Estimated by a model fitted to DFT

ML-DFT-r2SCAN gives Sn migration by the vacancy mechanism in SiC (F-43m) (3C, on Si's site, paired with a vacancy of Si, charge 0) a migration barrier of 5.59 eV.

ML-estimated DFT-r2SCAN gives phosphorus interstitial migration in corundum aluminium oxide (triply positive) a migration barrier of 2.79 eV.

estimated DFT-HSE06 predicts that hafnium interstitial migration in gallium(III) phosphide (singly positive) has a migration barrier of 1.99 eV.

ML-predicted DFT-HSE06 predicts that rhenium interstitial migration in diamond-cubic carbon (net charge 0) has a migration barrier of 3.04 eV.

ML-predicted DFT-HSE06 gives vacancy-mediated tin diffusion on the silicon sublattice in silicon (singly positive) a migration barrier of 1.71 eV.